Values estimated by a neural network for real and hypothetical materials

amorphous Lu0.6Hf0.4O1.24N0.31 on monolayer MoS2 / ML-r²SCAN with hybrid band edges (remark: a learned potential made the glass; this method failed a lab check) / band offset CBM(Lu$_{0.6}$Hf$_{0.4}$O$_{1.24}$N$_{0.31}$) − CBM(MoS$_2$): 2.76 eV
a-Sc$_{0.9}$Al$_{0.1}$O$_{1.5}$ gate dielectric on InSb / ML-r²SCAN with hybrid band edges (remark: a learned potential made the glass; this method failed a lab check) / band offset CBM(Sc$_{0.9}$Al$_{0.1}$O$_{1.5}$) − CBM(InSb): 3.27 eV
a-Tm$_{0.6}$Hf$_{0.4}$O$_{1.7}$ gate dielectric on 4H-SiC / ML-r²SCAN with hybrid band edges (remark: a learned potential made the glass; this method failed a lab check; 4f levels left out) / band offset CBM(Tm$_{0.6}$Hf$_{0.4}$O$_{1.7}$) − CBM(4H-SiC): 0.43 eV
a-Mg$_{0.6}$Hf$_{0.4}$O$_{1.4}$ gate dielectric on 4H-SiC / ML-r²SCAN with hybrid band edges (remark: a learned potential made the glass; this method failed a lab check) / band offset CBM(Mg$_{0.6}$Hf$_{0.4}$O$_{1.4}$) − CBM(4H-SiC): 0.53 eV
a-Ti$_{0.9}$Zn$_{0.1}$O$_{1.38}$N$_{0.35}$ gate dielectric on GaN / ML-r²SCAN with hybrid band edges (remark: a learned potential made the glass; this method failed a lab check) / band offset CBM(Ti$_{0.9}$Zn$_{0.1}$O$_{1.38}$N$_{0.35}$) − CBM(GaN): 0.27 eV
a-Ta$_{0.7}$Ca$_{0.3}$O$_{1.25}$N$_{0.53}$ gate dielectric on 4H-SiC / ML-r²SCAN with hybrid band edges (remark: a learned potential made the glass; this method failed a lab check) / band offset CBM(Ta$_{0.7}$Ca$_{0.3}$O$_{1.25}$N$_{0.53}$) − CBM(4H-SiC): -0.23 eV
a-Si$_{0.7}$Ta$_{0.3}$O$_{2.15}$ gate dielectric on Si$_3$Ge / ML-r²SCAN with hybrid band edges (remark: a learned potential made the glass; this method failed a lab check) / band offset CBM(Si$_{0.7}$Ta$_{0.3}$O$_{2.15}$) − CBM(Si$_3$Ge): 1.75 eV
a-La$_{0.6}$Si$_{0.4}$O$_{1.03}$N$_{0.44}$ gate dielectric on Si / ML-r²SCAN with hybrid band edges (remark: a learned potential made the glass; this method failed a lab check) / band offset CBM(La$_{0.6}$Si$_{0.4}$O$_{1.03}$N$_{0.44}$) − CBM(Si): 1.75 eV
amorphous Ta0.7Si0.3O2.35 on Ga2AsP / ML-r²SCAN with hybrid band edges (remark: a learned potential made the glass; this method failed a lab check) / band offset CBM(Ta$_{0.7}$Si$_{0.3}$O$_{2.35}$) − CBM(Ga$_2$AsP): 0.93 eV
a-Y$_{0.9}$Ga$_{0.1}$O$_{1.5}$ gate dielectric on monolayer MoS$_2$ / ML-r²SCAN with hybrid band edges (remark: a learned potential made the glass; this method failed a lab check) / band offset CBM(Y$_{0.9}$Ga$_{0.1}$O$_{1.5}$) − CBM(MoS$_2$): 3.30 eV
a-Si$_{0.9}$Tm$_{0.1}$O$_{0.78}$N$_{0.78}$ gate dielectric on InAs / ML-r²SCAN with hybrid band edges (remark: a learned potential made the glass; this method failed a lab check; 4f levels left out) / band offset CBM(Si$_{0.9}$Tm$_{0.1}$O$_{0.78}$N$_{0.78}$) − CBM(InAs): 3.98 eV
a-B$_2$O$_3$ gate dielectric on GaN / ML-r²SCAN with hybrid band edges (remark: a learned potential made the glass; this method failed a lab check) / band offset CBM(B$_2$O$_3$) − CBM(GaN): 4.70 eV
amorphous Ta0.8Ge0.2O0.64N0.64 on GaN / ML-r²SCAN with hybrid band edges (remark: a learned potential made the glass; this method failed a lab check) / band offset CBM(Ta$_{0.8}$Ge$_{0.2}$O$_{0.64}$N$_{0.64}$) − CBM(GaN): 0.46 eV
a-SiO$_{1.45}$N$_{0.36}$ gate dielectric on SiGe$_3$ / ML-r²SCAN with hybrid band edges (remark: a learned potential made the glass; this method failed a lab check) / band offset CBM(Si$_1$O$_{1.45}$N$_{0.36}$) − CBM(SiGe$_3$): 3.57 eV
a-Zr$_{0.7}$Al$_{0.3}$O$_{1.35}$N$_{0.34}$ gate dielectric on 4H-SiC / ML-r²SCAN with hybrid band edges (remark: a learned potential made the glass; this method failed a lab check) / band offset CBM(Zr$_{0.7}$Al$_{0.3}$O$_{1.35}$N$_{0.34}$) − CBM(4H-SiC): 0.09 eV
a-Ta$_{0.7}$Zr$_{0.3}$O$_{2.35}$ gate dielectric on GaN / ML-r²SCAN with hybrid band edges (remark: a learned potential made the glass; this method failed a lab check) / band offset CBM(Ta$_{0.7}$Zr$_{0.3}$O$_{2.35}$) − CBM(GaN): 1.31 eV